These calculated values have been blurred a little, so none is exact.

In approximate HSE, the energy of an interstitial in Si0.5Ge0.5 away from the interface, relative to the main interface site associated with Cu (interstitial) at the boundary between the Si0.5Ge0.5 layer and the underlying Ge(001) (areal density 1.55 × 10¹⁴ cm⁻²) (remark: another sort of site lies lower; the alloy is an ordered stand-in) is about -0.04 eV.
We consider interstitial F at the In0.5Ga0.5As/InP(001) interface (areal density 1.43 × 10¹⁴ cm⁻²), for which the approximate HSE energy of an interstitial at the interface relative to the main interface site is about -0.02 eV.
The short answer is that the approximate r²SCAN substitutional impurity energy in the first atomic plane of silicon, referenced to the principal interfacial site for Ga substituting for Ge or Si at the Si0.75Ge0.25/Si(001) heterointerface (areal density 1.69 × 10¹⁴ cm⁻²) (remark: the alloy is an ordered stand-in) is about 0.16 eV.
Checked the approximate r²SCAN energy at the substitutional site in the sixth Si atomic layer relative to the main interface site for C in place of Ge or Si at the interface of Ge on Si(001) (1.69×10¹⁴ per cm²) and got about 0.06 eV.
For Sc in place of Ga or In at the interface of In0.5Ga0.5As on InP(001) (1.43×10¹⁴ per cm²), the approximate HSE relative energy (substituting for In in atomic layer 3 of InP, vs. main interface site) is about 0.04 eV.
At the approximate r²SCAN level, the energy at the Sb site in bulk GaSb relative to the main interface site for P replacing Sb at the interface between InAs and the GaSb(001) substrate (areal density 1.33 × 10¹⁴ cm⁻²) is 0.13 eV.
Based on approximate r²SCAN, the relative energy when substituting for Si in the first Si0.75Ge0.25 atomic layer (main interface site = 0) for substitutional Bi on Ge or Si sites at the Si/Si0.75Ge0.25(001) heterointerface (areal density 1.66 × 10¹⁴ cm⁻²) (remark: the alloy is an ordered stand-in) is estimated at -0.03 eV.
For the GaAs/Ge(001) heterojunction with Si replacing an interfacial Ge atom (areal density 1.55 × 10¹⁴ cm⁻²), the energy at the substitutional site in the third Ge atomic layer relative to the main interface site expected from approximate r²SCAN is about 0.1 eV.
If approximate HSE is used for the GaAs/Ge(001) heterojunction with Bi replacing an interfacial Ge atom (areal density 1.55 × 10¹⁴ cm⁻²), the resulting energy at the substitutional site in the third Ge atomic layer relative to the main interface site is about 0.0 eV.
The approximate r²SCAN prediction for the E(Ga site, 8th atomic layer of GaAs) − E(main interface site) of germanium sitting on gallium or indium sites where the In0.5Ga0.5P layer meets the underlying GaAs(001) (areal density 1.56 × 10¹⁴ cm⁻²) is about 0.1 eV.
